# Predictions of a model fitted to DFT (not simulated directly)

formula, symmetry, functional, R at the reflectance dip [%]
Sr2PdAl, "R3m, #160", ML-r2SCAN+rVV10, 45
V12Ge3Sb, Pmmm, ML-r2SCAN, 55